Estimated by a model fitted to DFT

ML-predicted r²SCAN+rVV10 run on monoclinic Pt5Se4 (001)/body-centered tetragonal In (101) stack finished: work of separation = 1.34 J/m²
ML-predicted r²SCAN+rVV10 run on hexagonal MoTe2 (0001)/monazite NdPO4 (001) stack finished: work of separation = 0.29 J/m²
ML-predicted r²SCAN+rVV10 run on Fm-3m ScSe(100) on P21/c LaTaO4(001) (remark: this method failed a lab check: work of separation) finished: work of separation = 0.94 J/m²
ML-predicted r²SCAN+rVV10 run on Fdd2 Y3Ge5(001) on P4/mmm TiAlN2(001) [rock salt (100)] finished: work of separation = 2.34 J/m²
ML-predicted r²SCAN+rVV10 run on interface between Rh (001) and Mo2N (001) (anti-anatase structure) (remark: this method has passed no lab check, and failed one on pairs that react) finished: work of separation = 4.34 J/m²
ML-predicted r²SCAN+rVV10 run on hexagonal LaGa2 (0001)/hexagonal MnAs (10-10) stack finished: work of separation = 2.01 J/m²
ML-predicted r²SCAN+rVV10 run on monoclinic Y2Si2O7 (010)/rhombohedral CuRhO2 (10-14) stack finished: work of separation = 1.05 J/m²
ML-predicted r²SCAN+rVV10 run on P42/nmc HfO2(100) on Fm-3m Ar(100) finished: work of separation = 0.18 J/m²